Output of a DFT surrogate for materials that may not exist (not simulated directly):

With ML-r2SCAN, we obtain for LiGeAsTe (space group Pca21) a valence-band hole effective mass of 0.56 m₀.
With ML-r2SCAN+U, we obtain for RhAlS3 (space group P-1) a valence-band hole effective mass of 1.63 m₀.
Calculations on HfAlLaBaO6 (space group R3) with ML-r2SCAN yield a valence-band hole effective mass of 2.26 m₀.
Calculations on AgInAlLiSe4 (space group Cm) with ML-r2SCAN+rVV10 yield a valence-band hole effective mass of 0.90 m₀.